Surrogate-model predictions

cubic HfW₂ (100) deposited on triclinic HfZrO₄ (001) [baddeleyite (001)]; estimated r2SCAN+rVV10 (remark: this method failed a lab check: work of separation); ideal work of separation: 3 J/m^2
cubic V₃Ge (100) deposited on CsCl-type SmRh (110); estimated r2SCAN+rVV10; ideal work of separation: 3.2 J/m^2
cubic BaSe (100) deposited on orthorhombic AlTaO₄ (010); estimated r2SCAN+rVV10; ideal work of separation: 1.4 J/m^2
hexagonal SrPd₅ (0001) deposited on hexagonal Co (0001); estimated r2SCAN+rVV10; ideal work of separation: 3.3 J/m^2
hexagonal Co (101̄0) deposited on L21 Co₂FeAl (100); estimated r2SCAN+rVV10; ideal work of separation: 4.4 J/m^2
body-centered tetragonal In (001) deposited on rhombohedral La₄Ti₃O₁₂ (011̄2); estimated r2SCAN+rVV10 (remark: this method failed a lab check: work of separation); ideal work of separation: 0.7 J/m^2
tetragonal TaO₂ (110) deposited on hexagonal Tc (0001); estimated r2SCAN+rVV10; ideal work of separation: 2.4 J/m^2
Pm-3m LuMg(110) on R-3m Sb2Te3(0001); estimated r2SCAN+rVV10 (remark: this method failed a lab check: work of separation); ideal work of separation: 1.8 J/m^2